According to ML-DFT-PBEsol, Ca$_3$GaTe$_4$ (Pm$\bar{3}$m) has an E$_{form}$ of -1.22 eV atom⁻¹. At the ML-DFT-r2SCAN level, Ba2Ir6BAs (R-3m) shows an estimated E$_g$ of 0.00 eV. At the ML-DFT-r2SCAN level, CrMnPtAl (F$\bar{4}$3m) shows a plasma energy of 3.94 eV. According to ML-r²SCAN+rVV10, CsK$_{12}$Na$_3$Se$_8$ (I$\bar{4}$) has a bulk modulus B$_0$ of 19.4 GPa. According to ML-DFT-HSE06, BAsO$_3$(001) (P2$_1$/m) (from the bulk band edges) has an E$_{vac}$ − E$_{VBM}$ of 6.87 eV. At the ML-DD-RSH-CAM level, a Ga atom occupying an Y lattice site in yttrium vanadate (P2$_1$/c) (remark: further charges may be stable) shows a (1−/0) level relative to the valence band maximum of 5.08 eV. At the ML-r²SCAN+rVV10 level, the La (001)/WSi$_2$ (110) interface (remark: this method failed a lab check) shows a work of separation (WoS) of 2.83 J/m2. At the ML-r²SCAN+U level, a neutral Ti vacancy defect in MnFe$_3$Ti$_4$O$_{12}$ (Im$\bar{3}$) (Ti-rich) shows an E$_f$ of 6.93 eV. According to ML-DFT-r2SCAN, MgPd$_6$Ag$_2$ (P4$_2$/mnm) has a resistivity ρ at 300 K of 8.2 μΩ cm. At the ML-r²SCAN+rVV10 level, monolayer WS2 on As(0001) shows an ideal work of separation (unrelaxed) of 0.27 J/m2. According to ML-DFT-r2SCAN, Fr$_2$RaF$_5$ (P4/mmm) has an estimated E$_g$ of 0.40 eV. According to ML-r²SCAN+rVV10, a CuSe$_2$ (010) (Pnnm)/LaOBr (001) (P4/nmm) stack (remark: this method failed a lab check) has a work of interfacial separation of 0.26 J/m2. According to ML-r²SCAN+U, SrPuO$_2$(SeO$_3$)$_2$(023) (P$\bar{1}$) has a γ$_{surf}$ of 0.32 J/m2. According to ML-DFT-r2SCAN, RhSb on amorphous HfSiO4 (remark: a learned potential made the glass) has a work of separation W$_{sep}$ without relaxation of 0.08 J/m2. According to ML-DFT-r2SCAN, a neutral Ge vacancy defect in TiAl$_2$Ge (I$\bar{4}$m2) (Ge-rich) has an E$_f$ of 1.55 eV. At the ML-DFT-r2SCAN level, NiAlP (F$\bar{4}$3m) shows a modulus of rigidity (G) of 58 GPa. According to ML-r²SCAN+rVV10, a-AsSeS (atomic ratio As:Se:S = 46:34:20) (remark: a learned potential made the glass) has a formation energy of -0.03 eV atom⁻¹. At the ML-DFT-r2SCAN level, YRe$_5$N$_5$ (R3m) shows a resistivity ρ at 300 K of 126 μΩ cm. At the ML-DFT-r2SCAN level, Sc$_3$Cu$_3$Ga$_8$ (Immm) shows an estimated E$_g$ of 0.00 eV. According to ML-DFT-r2SCAN, a-HfO$_2$ with a MoAl metal gate (remark: a learned potential made the glass; this method failed a lab check) has a metal gate effective work function of 3.62 eV. At the ML-r²SCAN+rVV10 with HSE06 band edges level, a LaCuOS (001) (P4/nmm)/MgTi$_2$O$_5$ (001) (Cmcm) stack shows a band offset VBM(LaCuOS) − VBM(MgTi$_2$O$_5$) of 2.63 eV. According to ML-DFT-r2SCAN, SrYPd10 (Pmmm) has an E$_{form}$ of -0.44 eV atom⁻¹. At the ML-DFT-HSE06 level, KSb(CO3)2 (Cm) shows an estimated E$_g$ of 5.42 eV. At the ML-DFT-r2SCAN level, YAgZr$_5$HfS$_8$ (Pmmm) shows an E$_{form}$ of -1.67 eV atom⁻¹. According to ML-DFT-r2SCAN, Zr$_5$Nb$_{10}$Te$_4$P$_8$N$_2$(001) (P4mm) has a ΔE$_{ads}$(OH) at the r²SCAN level of 0.79 eV. According to ML-DFT-r2SCAN, a dilute Fe solute in Zr (P6/mmm) has a solution energy relative to the elemental solute of 0.96 eV. At the ML-DFT-HSE06 level, Ca$_2$Cu$_3$O$_4$Cl$_2$ (I4/mmm) shows an estimated E$_g$ of 2.53 eV. At the ML-DFT-r2SCAN level, ZrZn2 on ZnTe(001) shows an interface energy of 0.50 J/m2. According to ML-DFT-r2SCAN, an amorphous SiO$_2$/HfO$_2$ gate stack with PoO_x dipole layer (remark: a learned potential made the glass; this method failed a lab check; the HfO2 is largely crystalline) has a threshold voltage shift of -0.844 V. At the ML-r²SCAN+U level, Sr$_2$GaFe$_{15}$MoO$_{27}$ (C2/c) shows a m$_e$* of 3.3 m_e. At the ML-HSE06 + SOC level, ZnS0.4375Te0.5625/Zn0.75Mg0.25S0.75Te0.25 on GaAs(001) (remark: this method failed a lab check) shows a band offset VBM(ZnS$_{0.4375}$Te$_{0.5625}$) − VBM(Zn$_{0.75}$Mg$_{0.25}$S$_{0.75}$Te$_{0.25}$) of 0.62 eV. At the ML-DFT-r2SCAN level, a-HfO$_2$ with a largely disordered CaMo metal gate, with 7 O/nm² at the interface (remark: a learned potential made the glass) shows a work of separation W$_{sep}$ without relaxation of 3.11 J/m2.